Estimates, from a fitted model

# ML-estimated energy gap [eV]; ML-estimated formation enthalpy [eV per atom]; ML-estimated Vickers hardness H_V [GPa]; ML-estimated volume per atom [Å³]; ML-estimated thermal conductivity [W/(cm K)]
Li0.1Na0.9AsSe2: 1.72 -0.61 0.85 25.4 0.008
LiCaCO3F: 7.10 -2.68 3.35 12.13 0.025
Ge0.6Si0.4S2O6: 5.75 -1.56 4.19 14.40 0.030
GaZnTi4O7: 0.63 -2.72 10.6 11.06 0.024
PbTeO4: 3.18 -1.23 3.30 14.20 0.020
P3IO4: 3.59 -1.33 2.16 19.66 0.027
Cs0.2Rb1.8PtF6: 3.15 -2.36 1.56 16.91 0.010
Mn3Tl2O4: 2.16 -1.53 3.18 15.17 0.023